Formula  Space group  System  Method  Migration barrier [eV]
V2Al5C5  P63/mmc, no. 194  vanadium vacancy diffusion, path: the easiest  ML-r2SCAN on a learned potential's paths  3.32
Sc5IrAu2  Pbam  Ir migration by the vacancy mechanism, path: the easiest  ML-r2SCAN on a learned potential's paths  2.19
InSb2O6  P42/mnm  O migration by the vacancy mechanism, path: the easiest  ML-r2SCAN on a learned potential's paths  1.35
ordered CdS0.25Se0.75  P-43m, no. 215  Cd vacancy diffusion, ion charge: 2, path: the easiest  ML-HSE06 on a learned potential's paths  0.88
InCoTeO6  P312  In migration by the vacancy mechanism, charge: 3, path: the easiest  ML-HSE06 on a learned potential's paths  2.66
Zr6AuC4  Cmcm  C migration by the vacancy mechanism, path: the easiest  ML-r2SCAN on a learned potential's paths  3.37
SrCaAlInO5  P63/mmc, no. 194  Sr interstitial migration, ion charge: 2, path: the easiest  ML-r2SCAN on a learned potential's paths  0.64
Sc20Co15Ge2Rh3  Pmmm  Sc migration by the interstitial mechanism, path: the easiest  ML-r2SCAN on a learned potential's paths  0.70
silver bismuth tungstate (AgBiW2O8)  C2/m, no. 12  Ag interstitial migration, ion charge: 1, path: the easiest  ML-r2SCAN on a learned potential's paths  0.93
C3H5LiO2  P21/c  O migration by the vacancy mechanism, charge: -2, path: the easiest  ML-HSE06 on a learned potential's paths  1.04
Gd3ZnAlS7  P63, no. 173  S vacancy diffusion, ion charge: -2, path: the easiest  ML-r2SCAN on a learned potential's paths  1.01
BeCdTe2  P-4m2, no. 115  Te vacancy diffusion, ion charge: -2, path: the easiest  ML-r2SCAN+rVV10 on a learned potential's paths  1.29
ordered MgAl0.5Ga0.5S2  I-4, no. 82  Mg vacancy diffusion, ion charge: 1, path: the easiest  ML-HSE06 on a learned potential's paths  0.74
RbCaP3O9  P-6c2, no. 188  Rb interstitial migration, ion charge: 1, path: the easiest  ML-HSE06 on a learned potential's paths  1.16
ordered CaHf0.125Ti0.875O3  I4mm, no. 107  Ca vacancy diffusion, ion charge: 2, path: the easiest  ML-r2SCAN on a learned potential's paths  2.56
Ru2HfSb  P63/mmc, no. 194  Ru interstitial migration, path: the easiest  ML-r2SCAN on a learned potential's paths  0.97
manganese(II) selenide (MnSe)  F-43m, no. 216  Mn vacancy diffusion, ion charge: 2, path: the easiest  ML-HSE06 on a learned potential's paths  0.82
Rb5YO4  Pmmn  Y migration by the vacancy mechanism, charge: 2, path: the easiest  ML-r2SCAN on a learned potential's paths  1.71
potassium triselenide (K2Se3)  Cmc21, no. 36  K interstitial migration, ion charge: 1, path: the easiest  ML-r2SCAN+rVV10 on a learned potential's paths  0.25
FeAl(BO3)2  R32, no. 155  B vacancy diffusion, ion charge: 1, path: the easiest  ML-r2SCAN+U on a learned potential's paths  2.64
CsSnP  P63mc, no. 186  Sn vacancy diffusion, ion charge: 3, path: the easiest  ML-r2SCAN on a learned potential's paths  0.95
Sr2SnS3  Pnma, no. 62  Sn vacancy diffusion, ion charge: 2, path: the easiest  ML-r2SCAN on a learned potential's paths  1.46
Ga3Ni8Pt  R3m, no. 160  Ni vacancy diffusion, path: the easiest  ML-r2SCAN on a learned potential's paths  0.95
TiVMo4  C2/m, no. 12  Mo interstitial migration, path: the easiest  ML-r2SCAN on a learned potential's paths  0.25
TmY3Se6  P21/m, no. 11  Se interstitial migration, path: the easiest  ML-r2SCAN+rVV10 on a learned potential's paths  0.43
TiTcGa  P4/mmm  Ti migration by the vacancy mechanism, path: the easiest  ML-r2SCAN on a learned potential's paths  1.64
magnesium fluoride (MgF2)  P42/mnm, no. 136  F vacancy diffusion, ion charge: -1, path: the easiest  ML-r2SCAN+U on a learned potential's paths  0.58
Ca2MgMoO6  P21/c, no. 14  O vacancy diffusion, ion charge: -2, path: the easiest  ML-HSE06 on a learned potential's paths  1.10
ordered CdS0.875Se0.125  F-43m, no. 216  Cd vacancy diffusion, ion charge: 2, path: the easiest  ML-r2SCAN+rVV10 on a learned potential's paths  0.95
Eu3I4  Fdd2, no. 43  Eu vacancy diffusion, path: the easiest  ML-HSE06 on a learned potential's paths  1.36
RbF·H2O  Pmma  F migration by the interstitial mechanism, charge: -1, path: the easiest  ML-HSE06 on a learned potential's paths  0.09
SmMgIn  P-62m, no. 189  In interstitial migration, path: the easiest  ML-r2SCAN on a learned potential's paths  0.57